Mn3AlO6 [Cmc2_1] by ML-r2SCAN => effective mass of a hole (m*h) 4.6 m_e